At the ML-r2SCAN+rVV10 level, Al₃Sn₄BO₈ [Cmcm, orthorhombic] shows a plasma frequency of 4.12 eV.